Estimated by a model fitted to DFT

## zirconium ditelluride (0001) [P-3m1] covered by silver(100) [Fm-3m]
surrogate r²SCAN+rVV10 results
work of separation: 0.92 J/m^2

## Ba<sub>5</sub>Ta<sub>4</sub>O<sub>15</sub>(0001) [P-3m1] covered by gold(100) [Fm-3m]
surrogate r²SCAN+rVV10 results
remark: this method failed a lab check: work of separation
work of separation: 0.58 J/m^2

## hafnium dodecaboride (110) [Fm-3m] covered by HoMg(100) [Pm-3m]
surrogate r²SCAN+rVV10 results
work of separation: 4.28 J/m^2

## P63/mmc Hf(10-10) on P6/mmm AlB2(10-12)
surrogate r²SCAN+rVV10 results
work of separation: 4.36 J/m^2